Output of a DFT surrogate for real and hypothetical materials (not first-principles results):

Calculations on ScMoN₃ (No. 15) with ML-r2SCAN meta-GGA yield a phonon free energy F_ph(600 K) of -25 meV atom⁻¹.
With ML-r2SCAN meta-GGA, we obtain for Sc(TeO₃)F (No. 11) a phonon free energy F_ph(600 K) of -66 meV atom⁻¹.
With ML-r2SCAN+rVV10, we obtain for Ag₃VSe₄ (No. 204) a phonon free energy F_ph(600 K) of -210 meV atom⁻¹.
Calculations on BaCd₃Cu₄O₁₂ (No. 8) with ML-r2SCAN+U yield a phonon free energy F_ph(600 K) of -69 meV atom⁻¹.
With ML-r2SCAN+rVV10, we obtain for Ca₂Bi₂S₅ (No. 164) a phonon free energy F_ph(600 K) of -156 meV atom⁻¹.
With ML-r2SCAN meta-GGA, we obtain for SrO₃ (No. 41) a phonon free energy F_ph(600 K) of -78 meV atom⁻¹.
With ML-r2SCAN meta-GGA, we obtain for FeSb₃ (No. 164) a phonon free energy F_ph(600 K) of -189 meV atom⁻¹.
Calculations on Tl4SnGe3I9Cl3 (I41md) with ML-r2SCAN+rVV10 yield a phonon free energy F_ph(600 K) of -290 meV atom⁻¹.
Calculations on MnGeO4 (Cmmm) with ML-r2SCAN+U yield a phonon free energy F_ph(600 K) of 2 meV atom⁻¹.
Calculations on Al(CN₂)F (No. 11) with ML-r2SCAN meta-GGA yield a phonon free energy F_ph(600 K) of 31 meV atom⁻¹.
With ML-r2SCAN meta-GGA, we obtain for Zr₃AlZn₁₇Cu₂ (No. 44) a phonon free energy F_ph(600 K) of -168 meV atom⁻¹.
With ML-r2SCAN+rVV10, we obtain for Ca₃CdSe₄ (No. 215) a phonon free energy F_ph(600 K) of -195 meV atom⁻¹.
Calculations on Ta₃Ga₈Co₂Ni₃Ge₄ (No. 2) with ML-r2SCAN meta-GGA yield a phonon free energy F_ph(600 K) of -150 meV atom⁻¹.
Calculations on Na₂CdO₄ (No. 141) with ML-r2SCAN meta-GGA yield a phonon free energy F_ph(600 K) of -86 meV atom⁻¹.
Calculations on Ba₆TaS₈ (No. 225) with ML-r2SCAN meta-GGA yield a phonon free energy F_ph(600 K) of -188 meV atom⁻¹.
With ML-r2SCAN meta-GGA, we obtain for Mn₂Sn₆O (No. 6) a phonon free energy F_ph(600 K) of -202 meV atom⁻¹.
With ML-r2SCAN meta-GGA, we obtain for Sc₃IrO₆ (No. 148) a phonon free energy F_ph(600 K) of -32 meV atom⁻¹.
Calculations on W₃RuSe₂S₆ (No. 156) with ML-r2SCAN+rVV10 yield a phonon free energy F_ph(600 K) of -90 meV atom⁻¹.
With ML-r2SCAN meta-GGA, we obtain for LiYW₂O₈ (No. 15) a phonon free energy F_ph(600 K) of -42 meV atom⁻¹.
With ML-r2SCAN+rVV10, we obtain for CsCr₆CuTe₁₀ (No. 4) a phonon free energy F_ph(600 K) of -198 meV atom⁻¹.
Calculations on ZnGa2GeN4 (I-42m) with ML-r2SCAN meta-GGA yield a phonon free energy F_ph(600 K) of -18 meV atom⁻¹.
Calculations on NaAlS2 (Pna21) with ML-r2SCAN meta-GGA yield a phonon free energy F_ph(600 K) of -109 meV atom⁻¹.
With ML-r2SCAN+U, we obtain for CaVO3 (P21/c) a phonon free energy F_ph(600 K) of -41 meV atom⁻¹.
Calculations on Mn₂Ir₃ (No. 194) with ML-r2SCAN meta-GGA yield a phonon free energy F_ph(600 K) of -156 meV atom⁻¹.